Estimated by a model fitted to DFT

| Compound | Functional | Work of separation W$_{sep}$ [J/m2] |
|---|---|---|
| trigonal SiO$_{2}$ (10-11)/monoclinic ZnWO$_{4}$ (010) | ML-predicted r2SCAN+rVV10 | 1.8 |